Task: estimate the ML model of the study of a defect (r2SCAN, against HSE06's band edges) result for a S atom occupying a P lattice site in Al$_{2}$InP$_{3}$ (Cc) (remark: further charges may be stable).
Answer: defect's formation energy in mid-gap, under the growth that favours it 0.3 eV

Q: What does an ML model of the study of a defect (r2SCAN, against HSE06's band edges) give for a H interstitial defect in CuIn$_{2}$PS$_{2}$ (I$\bar{4}$m2) (remark: further charges may be stable)?
A: The defect's formation energy in mid-gap, under the growth that favours it is 1.2 eV.

Task: estimate the ML-r2SCAN+rVV10 with HSE06 band edges result for O on Sb's site in InGaSb2 (P-4m2) (in the growth that favours it most) (remark: further charges may be stable).
Answer: formation energy with Fermi level in mid gap 2.3 eV

Task: estimate the ML-r2SCAN+rVV10 with HSE06 band edges result for a Te atom occupying a Sb lattice site in AuCa$_{2}$Sb (Fm$\bar{3}$m) (in the growth that favours it most) (remark: further charges may be stable).
Answer: formation energy with Fermi level in mid gap 1.1 eV

Q: What does ML-r2SCAN with HSE06 band edges give for a Ho atom occupying a Ba lattice site in Ba$_{2}$GaInO$_{5}$ (Imma) (in the growth that favours it most) (remark: further charges may be stable)?
A: The formation energy with Fermi level in mid gap is 0.6 eV.

Q: What does ML-r2SCAN with HSE06 band edges give for a F atom occupying an O lattice site in CaGeO$_{5}$Zr (P$\bar{1}$) (in the growth that favours it most) (remark: further charges may be stable)?
A: The formation energy with Fermi level in mid gap is 0.3 eV.

Task: estimate the ML model of the study of a defect (r2SCAN, against HSE06's band edges) result for a Br atom occupying a Se lattice site in AgCuHgSe$_{4}$Si (I$\bar{4}$) (remark: further charges may be stable).
Answer: defect's formation energy in mid-gap, under the growth that favours it 0.5 eV

Task: estimate the ML-r2SCAN+rVV10 with HSE06 band edges result for Cd vacancy in AgCd2InSe4 (I-42m) (in the growth that favours it most) (remark: further charges may be stable).
Answer: formation energy with Fermi level in mid gap 1.6 eV

Q: What does ML-r2SCAN with HSE06 band edges give for a Zr self-interstitial in α-O$_{8}$W$_{2}$Zr (in the growth that favours it most) (remark: further charges may be stable)?
A: The formation energy with Fermi level in mid gap is 0.2 eV.

Q: What does ML-r2SCAN with HSE06 band edges give for a Nb atom occupying a Ti lattice site in O$_{15}$Pb$_{5}$Ti$_{4}$Zr (Cmm2) (in the growth that favours it most) (remark: further charges may be stable)?
A: The formation energy with Fermi level in mid gap is 0.3 eV.

Task: estimate the ML-r2SCAN with HSE06 band edges result for a substitutional Nb impurity in Si (Cmcm) (in the growth that favours it most) (remark: further charges may be stable).
Answer: formation energy with Fermi level in mid gap 3.9 eV

Task: estimate the ML model of the study of a defect (r2SCAN, against HSE06's band edges) result for a N interstitial defect in zinc blende GeSn (remark: further charges may be stable).
Answer: defect's formation energy in mid-gap, under the growth that favours it 3.6 eV